{"formula": "(001)-oriented NbIrFe surface", "sg": "Pnma, #62", "xc": "ML-r²SCAN", "surface energy per unit area [J/m²]": 2.53}
{"formula": "YAs5O14", "sg": "C2/c, #15", "xc": "ML-r²SCAN", "compression modulus [GPa]": 89}
{"formula": "Te66Ge18Sb16 glass", "xc": "ML-r2SCAN with HSE06's shift", "remark": "a learned potential made the glass; this method failed a lab check", "estimated optical band gap Eg from the Tauc plot [eV]": 0.54}
{"formula": "(221)-oriented C3H3IO2 surface", "sg": "Cmce, #64", "xc": "ML-r²SCAN", "surface energy per unit area [J/m²]": 0.08}
{"formula": "Ca5MgIr4", "sg": "P4/mmm, #123", "xc": "ML-r²SCAN", "shear elastic modulus [GPa]": 29.3}
{"formula": "La3AlO6", "sg": "P-31m, #162", "xc": "ML-r2SCANh", "estimated band gap [eV]": 5.11}
{"formula": "YCuTeS", "sg": "Pmmm, #47", "xc": "ML-r2SCAN+rVV10", "E_f [eV/atom]": -1.27}
{"formula": "Al0.75Ga0.25P0.25Sb0.75/In0.4375Ga0.5625As0.125Sb0.875, coherently strained to (001)-oriented In0.4375Al0.5625As", "xc": "ML-HSE06 + spin-orbit coupling", "remark": "this method failed a lab check", "conduction band offset Ec(In0.4375Ga0.5625As0.125Sb0.875) − Ec(Al0.75Ga0.25P0.25Sb0.75) [eV]": -0.25}
{"formula": "amorphous In0.9Al0.1O0.91N0.39 on an InGaAs2 substrate", "xc": "ML-r2SCAN with hybrid band edges", "remark": "a learned potential made the glass; this method failed a lab check", "ΔEc (In0.9Al0.1O0.91N0.39 relative to InGaAs2) [eV]": -0.32}
{"formula": "Si0.78Zr0.22O0.53N0.98 glass", "xc": "ML-r2SCAN with HSE06's shift", "remark": "a learned potential made the glass; this method failed a lab check", "estimated optical band gap Eg from the Tauc plot [eV]": 3.61}
{"formula": "stack of two PbBi2Te2S2 monolayers", "xc": "ML-r2SCAN+rVV10", "remark": "this method failed a lab check", "interfacial work of separation [J/m²]": 0.291}
{"formula": "Li2Te2O7", "sg": "P-1, #2", "case": "fluorine replacing oxygen (F_O)", "xc": "ML-HSE06", "remark": "further charges may be stable", "trap level Et − Ev (0/+) [eV]": 2.99}